Every entry in this file is a machine-learned estimate of what the listed functional would return, not a calculated or measured result. Some random noise has been added.

Question: For a pair of adjacent defects in 3C-SiC comprising substitutional Bi on the Si site and Cu on the Si sublattice, what is the pair binding energy (neutral charge states, negative if unbound) in ML-estimated HSE06? Answer: about 2.5 eV.
For reference, the ML-estimated HSE06 neutral-state binding energy for the nearest-neighbour configuration of In substituting for Si and a single Se atom replacing Ge in SiGe is about 2.01 eV.
Estimated interface segregation energy for an extra C atom between lattice sites at the interface that Si(001) forms with ZrAg (remark: an idealized interface) (ML-estimated r2SCAN): about -3.8 eV.
Note on Sb on a host lattice site directly beside Bi on a host lattice site in silicon: pair stabilization energy (energy saved by combining two neutral defects into a neutral complex) with ML-estimated HSE06 is about -0.18 eV.
For a system consisting of Ag(111) on WSi2(001) (molybdenum disilicide structure) with 2.4 atoms/nm² of S between them (remark: this method has passed no lab check, and failed one on pairs that react), the ML-estimated r2SCAN+rVV10 relaxed work of separation is 1.7 J/m².
With exchange and correlation described by ML-estimated r2SCAN+rVV10, the relaxed separation energy per unit area for In(101) in contact with zircon-type HfSiO4(101) across an interface containing 1.0e15 B atoms per square centimetre (remark: this method failed a lab check: a work of adhesion's change between two substrates) is 1.06 J/m2.
ML-estimated HSE06 predicts the pair binding strength (energy by which the neutral pair lies below its separate neutral constituents) for the Ti interstitial with one Br atom in place of a host C atom as its nearest neighbour in 4H-SiC to be 0.37 eV.
Going by ML-estimated r2SCAN, the dopant segregation energy (best interface site relative to the semiconductor interior, negative if the interface is preferred) for ScSi on Si(111) with substitutional Zn at the interface (remark: an idealized interface) should be about -2.0 eV.
The table lists the ML-estimated r2SCAN dopant segregation energy for a substitutional As atom in the interfacial region of IrSi/Si(110) (remark: an idealized interface) as -0.96 eV.
This section concerns the Ru interstitial captured by the O monovacancy in monoclinic ZrO2, whose association energy (energy released on pairing, with all species neutral) in ML-estimated HSE06 is 2.26 eV.
Evaluating the bulk-to-interface transfer energy (dopant energy at the best interface site minus that in the semiconductor) for substitutional Sn in the interfacial region of Re (hcp)/Ge(001) (remark: an idealized interface) with ML-estimated r2SCAN gives -0.17 eV.
If ML-estimated HSE06 is used for a complex of the Be_Si substitutional defect and Ta at an interstitial site at nearest-neighbour separation in silicon, the resulting neutral-state binding energy is 2.1 eV.
Property: segregation energy (minimum dopant energy over interface sites minus its energy within the semiconductor); system: Sn on the Si sublattice at the junction of NiGa and SiGe(001) (remark: an idealized interface); ML-estimated r2SCAN value: 0.2 eV.
Here the interfacial segregation energy (energy at the preferred interface site, taking the semiconductor interior as zero) for one Zr atom in an interstitial position at the interface of Si(001) with an overlayer of Zr5Te4 (remark: an idealized interface) is given by ML-estimated r2SCAN as -2.4 eV.
For the energy of segregation (dopant at the optimal interface site minus dopant in the semiconductor) for the Cu interstitial at the interface of Ge(001) with an overlayer of RhSi (remark: an idealized interface), the ML-estimated r2SCAN value is -1.5 eV.
ML-estimated r2SCAN puts the film-substrate work of separation (including relaxation, with the impurity remaining on the surface where it is more stable) for a layer of CuAu(101) on a substrate of WSi2(101) (molybdenum disilicide structure) with 9.3 atoms/nm² of H sandwiched between them (remark: not checked against measurements) at 1.4 J/m².
